Values estimated by a neural network.

- Zr₃V₃Al₂ (space group P6₃/mcm): ML-r2SCAN mean interband ε″ (800–2500 nm) 39.5
- BeAlGaSi₄Au (space group Cmcm): ML-r2SCAN mean interband ε″ (800–2500 nm) 22.5
- U2Co3Ge (space group R-3m): ML-r2SCAN mean interband ε″ (800–2500 nm) 52.0
- Ba2CeSb (space group P4/mmm): ML-r2SCAN mean interband ε″ (800–2500 nm) 18.1
- Th₈BSe₄S₃ (space group P4/mmm): ML-r2SCAN mean interband ε″ (800–2500 nm) 29.7
- Zn₂GaSn₅Au₂ (space group I4̄c2): ML-r2SCAN mean interband ε″ (800–2500 nm) 58.6
- Mg₃CoPd₅ (space group P6̄2m): ML-r2SCAN mean interband ε″ (800–2500 nm) 42.3
- CeNi₂Ge₂ (space group I4/mmm): ML-r2SCAN mean interband ε″ (800–2500 nm) 30.4
- Zr₃Co₂Tl (space group P4/mmm): ML-r2SCAN mean interband ε″ (800–2500 nm) 31.4
- MnRh₂Te₄ (space group C222): ML-r2SCAN+rVV10 mean interband ε″ (800–2500 nm) 21.3
- YPtSi (space group P213): ML-r2SCAN mean interband ε″ (800–2500 nm) 29.9
- Zr₂NiAg (space group P2₁/m): ML-r2SCAN mean interband ε″ (800–2500 nm) 42.5
- Y₃IrPdAgPr₃ (space group P6̄): ML-r2SCAN mean interband ε″ (800–2500 nm) 38.6
- AgPt₅Se₄S₄ (space group Pc): ML-r2SCAN mean interband ε″ (800–2500 nm) 8.9
- Mn2Rh (space group Fd-3m): ML-r2SCAN mean interband ε″ (800–2500 nm) 46.6
- Ta₄Nb₂Ni₃Au₆ (space group C2/m): ML-r2SCAN mean interband ε″ (800–2500 nm) 42.9